Rough figures, taken from calculations and perturbed at random

approximate HSE06 gives a nearest-neighbor pair of a fluorine vacancy and the fluorine vacancy in CaF2 [Fm-3m] an energy lowering upon pairing, v_F(-1) + v_F(0) → v_F–v_F(-1) of 0.48 eV.
approximate HSE06 predicts that a missing O atom in cubic Y2O3 has a transition level below conduction band (+1/0) of 1.19 eV.
approximate HSE06 gives the Zr interstitial with charge +4 in bixbyite In2O3 (remark: In r2SCAN a form with the displaced host atom further from the guest, or the host further rearranged, lies up to 0.8 eV below the lowest compact form; The lowest form's or the saddle's largest moves, in the smaller cell and then in HSE06, add up to over 0.8 Å, so HSE06's value is less sure) a hopping barrier for long-range diffusion (in all three dimensions) of 1.89 eV.
approximate HSE06 gives nitrogen hopping via vacancies in ZrO2 [P21/c] (monoclinic, on O's site, paired with a vacancy of O, charge +1) a long-range migration barrier (within the (1 0 0) plane) of 1.93 eV.
approximate HSE06 gives Nb on the Hf sublattice directly beside the F_O substitutional defect in monoclinic HfO2 [P21/c] an energy lowering upon pairing, F_O(+1) + Nb_Hf(-1) → F_O–Nb_Hf(0) of 0.63 eV.
approximate HSE06 predicts that N at an O site next to Si on the La site in hexagonal La2O3 (remark: the host may rearrange around N_O(+2)) has a binding energy of the +3 complex of 0.67 eV.
approximate HSE06 gives C on Si's site next to Zr on Si's site in α-quartz SiO2 (remark: C_Si–Zr_Si(-2) has rearranged away from the named sites; the host may rearrange around C_Si–Zr_Si(-2)) a transition level above valence band (-1/-2) of 6.72 eV.
approximate HSE06 predicts that a single O vacancy paired with a single Ca atom replacing Ga at nearest-neighbour distance in β-Ga2O3 [C2/m] has a binding energy for E_F pinned at mid-gap of 0.94 eV.
approximate HSE06 gives Cl on the S sublattice and a vacancy on the W sublattice side by side in bulk 2H-WS2 a binding energy (positive if they attract) (Fermi level at the valence band's top) of 1.35 eV.
approximate HSE06 gives a missing Si atom paired with a V_Si vacancy in c-Si a complex binding energy, v_Si(-1) + v_Si(-1) → v_Si–v_Si(-2) of 2.17 eV.
approximate HSE06 predicts that Cu interstitial with charge +1 in YF3 (orthorhombic) has a kinetic barrier to long-range diffusion (along [0 1 0]) of 0.58 eV.
approximate r2SCAN gives mobile interstitial Be in charge state +2 in GaAs [F-43m] (zinc-blende) a rate-limiting migration barrier (in all three dimensions) of 1.11 eV.